AgPd8 (space group P-31m, no. 162) was studied in ML-r²SCAN, where its bulk modulus K equals 172 GPa.